Rough figures, taken from calculations and perturbed at random.

In approximate HSE06, the ΔE$_c$ (Si relative to Si$_{0.75}$Ge$_{0.25}$) associated with the interface of Si on Si0.75Ge0.25(001) (remark: the alloy is an ordered stand-in) is 0.02 eV.
Question: For the In$_{0.5}$Ga$_{0.5}$As/InP(001) interface, what is the ΔE$_c$ (In$_{0.5}$Ga$_{0.5}$As relative to InP) in approximate r2SCAN? Answer: -0.51 eV.
The approximate r2SCAN data give the ΔE$_c$ (In$_{0.5}$Al$_{0.5}$P relative to In$_{0.5}$Ga$_{0.5}$P) for the In$_{0.5}$Al$_{0.5}$P/In$_{0.5}$Ga$_{0.5}$P(001) interface as about 0.28 eV.
We consider the interface of InAs on GaSb(001), for which the approximate HSE06 ΔE$_c$ (InAs relative to GaSb) is about -0.8 eV.
The approximate HSE06 functional places the ΔE$_c$ (GaP relative to Si) for the GaP/Si(001) interface at about 0.31 eV.
For reference, the approximate HSE06 ΔE$_c$ (GaAs relative to Ge) for the GaAs/Ge(110) interface is 0.02 eV.
The approximate HSE06 result for the ΔE$_c$ (Si$_{0.5}$Ge$_{0.5}$ relative to Ge) of the Si$_{0.5}$Ge$_{0.5}$/Ge(001) interface (remark: the alloy is an ordered stand-in) is -0.3 eV.
Next is the In$_{0.25}$Ga$_{0.75}$N/GaN(0001) interface, where approximate r2SCAN puts the ΔE$_c$ (In$_{0.25}$Ga$_{0.75}$N relative to GaN) at about -0.55 eV.
As for the Si$_{0.75}$Ge$_{0.25}$/Si(001) interface (remark: the alloy is an ordered stand-in), the ΔE$_c$ (Si$_{0.75}$Ge$_{0.25}$ relative to Si) with approximate r2SCAN comes out at -0.08 eV.
Density functional theory with approximate HSE06 puts the ΔE$_c$ (Si relative to Si$_{0.75}$Ge$_{0.25}$) for the interface of Si on Si0.75Ge0.25(001) (remark: the alloy is an ordered stand-in) at -0.08 eV.
